According to ML-DFT (r2SCAN), tetragonal Sn4Pd3MgLa2 (space group P-4m2) has a ρλ of 18.0 ×10⁻¹⁶ Ω m².
According to ML-DFT (r2SCAN), orthorhombic In4CoSr (space group Pmma) has a ρλ of 30.7 ×10⁻¹⁶ Ω m².
According to ML-DFT (r2SCAN), orthorhombic Al5AuSr2 (space group Cmcm) has a ρλ of 26.0 ×10⁻¹⁶ Ω m².
At the ML-r²SCAN+rVV10 level, NbV2Se4S2 (space group P3m1) shows a ρλ of 110 ×10⁻¹⁶ Ω m².
According to ML-DFT (r2SCAN), Hf2TaMg (space group Fm-3m) has a ρλ of 10.1 ×10⁻¹⁶ Ω m².
At the ML-DFT (r2SCAN) level, tetragonal Bi2ThHf4 (space group I4/mcm) shows a ρλ of 21.0 ×10⁻¹⁶ Ω m².
According to ML-r²SCAN+rVV10, tetragonal Sn5AsS4 (space group I4/m) has a ρλ of 25.2 ×10⁻¹⁶ Ω m².
According to ML-DFT (r2SCAN), trigonal O2Ni4Pd3 (space group P-3m1) has a ρλ of 14.6 ×10⁻¹⁶ Ω m².
At the ML-r²SCAN+rVV10 level, Ba3CaZn3Sb5H (space group P-4m2) shows a ρλ of 53.3 ×10⁻¹⁶ Ω m².
According to ML-DFT (r2SCAN), tetragonal Pd4Au3CuY2 (space group P-4m2) has a ρλ of 18.2 ×10⁻¹⁶ Ω m².
At the ML-DFT (r2SCAN) level, Ta5Nb6W (space group Cmmm) shows a ρλ of 5.54 ×10⁻¹⁶ Ω m².
According to ML-DFT (r2SCAN), Lu2CSe (space group P4mm) has a ρλ of 175 ×10⁻¹⁶ Ω m².
According to ML-DFT (r2SCAN), orthorhombic Fe14TiGe (space group Cmmm) has a ρλ of 14.2 ×10⁻¹⁶ Ω m².
At the ML-DFT (r2SCAN) level, cubic AuCu4Dy (space group F-43m) shows a ρλ of 15.7 ×10⁻¹⁶ Ω m².
According to ML-DFT (r2SCAN), monoclinic PdGaO4 (space group P2_1/c) has a ρλ of 44.0 ×10⁻¹⁶ Ω m².
According to ML-DFT (r2SCAN), Hf4ErGaC2 (space group P-6m2) has a ρλ of 18.0 ×10⁻¹⁶ Ω m².
At the ML-DFT (r2SCAN) level, LaAu2SnBi (space group P4/nmm) shows a ρλ of 33.0 ×10⁻¹⁶ Ω m².
At the ML-DFT (r2SCAN) level, tetragonal Ni2Co9Cr4V9 (space group P4mm) shows a ρλ of 19.6 ×10⁻¹⁶ Ω m².
According to ML-DFT (r2SCAN), tetragonal Ru6NbLa (space group P4/mmm) has a ρλ of 8.8 ×10⁻¹⁶ Ω m².
At the ML-DFT (r2SCAN) level, Sn5Co2Au (space group I4/mcm) shows a ρλ of 21.5 ×10⁻¹⁶ Ω m².
At the ML-DFT (r2SCAN) level, orthorhombic NiYHf (space group Fmmm) shows a ρλ of 20.9 ×10⁻¹⁶ Ω m².
According to ML-DFT (r2SCAN), monoclinic Ni6CoFe2Mn (space group P2) has a ρλ of 10.0 ×10⁻¹⁶ Ω m².
At the ML-DFT (r2SCAN) level, monoclinic PtAl6Fe (space group C2/m) shows a ρλ of 26.4 ×10⁻¹⁶ Ω m².
According to ML-DFT (r2SCAN), tetragonal GaIrLa2C (space group P4/mmm) has a ρλ of 13.9 ×10⁻¹⁶ Ω m².
According to ML-DFT (r2SCAN), Ba2Rh5Ag5 (space group Pmmm) has a ρλ of 19.9 ×10⁻¹⁶ Ω m².
According to ML-DFT (r2SCAN), monoclinic Fe2La2P2N (space group C2/m) has a ρλ of 40.1 ×10⁻¹⁶ Ω m².
At the ML-DFT (r2SCAN) level, monoclinic Ag6PtMn (space group C2/m) shows a ρλ of 13.1 ×10⁻¹⁶ Ω m².
At the ML-DFT (r2SCAN) level, monoclinic In3Ag12Zn (space group Pm) shows a ρλ of 11.4 ×10⁻¹⁶ Ω m².
At the ML-DFT (r2SCAN) level, MgPdRu4 (space group Cmcm) shows a ρλ of 10.2 ×10⁻¹⁶ Ω m².
At the ML-DFT (r2SCAN) level, tetragonal CrRuOSe2 (space group P4/nmm) shows a ρλ of 22.3 ×10⁻¹⁶ Ω m².
At the ML-DFT (r2SCAN) level, LaPtGeSn2 (space group P4/mmm) shows a ρλ of 22.9 ×10⁻¹⁶ Ω m².
At the ML-DFT (r2SCAN) level, TiTaVIr (space group Pmmm) shows a ρλ of 13.5 ×10⁻¹⁶ Ω m².